Neural-network predictions for materials that may not exist (not first-principles results)

With ML-HSE06, we obtain for Sr4OF6 in P212121 an electronic permittivity of 2.23.
With ML-r2SCAN, we obtain for a (001) slab of InRhZr4 in I422 a work function of 3.99 eV.
Calculations on Si20S39 in P1 with ML-r2SCAN+rVV10 (remark: without LO-TO splitting) yield a top optical phonon of 653 cm-1.
Calculations on glassy Si0.73Zr0.15Nb0.12O2.06 with ML-r2SCAN+rVV10 (remark: a learned potential made the glass) yield a Young's modulus of 64 GPa.
With ML-r2SCAN and r2SCAN+rVV10, we obtain for PbSr4Te5 in R3c a static permittivity of 19.9.
With ML-r2SCAN+rVV10, we obtain for I41/amd Sn (101)/Fm-3m NaF (100) (remark: this method failed a lab check) a work of separation of 0.26 J/m².
Calculations on a (121) slab of Ta3Zr2Ge4 in Pnma with ML-r2SCAN yield a work function of 4.31 eV.
With an ML model of a learned potential, we obtain for amorphous Sb oxynitride with 23% N a density of 5.05 g/cm³.
With ML-r2SCAN, we obtain for SnIn14Zn in P4/mmm an estimated band gap of 0.00 eV.
Calculations on SnGe2O6 in P-31m with ML-r2SCAN yield a bulk modulus of 231 GPa.
With ML-r2SCAN+U, we obtain for Fe7Mn2B3F31 in C2/c a mean electron mass of 23.6 m_e.
Calculations on glassy SiHfAlOxNy (Si:Hf:Al = 67:20:13, O:N = 50:50) with ML-r2SCAN with HSE06's shift (remark: a learned potential made the glass; this method failed a lab check) yield an estimated Tauc gap of 4.17 eV.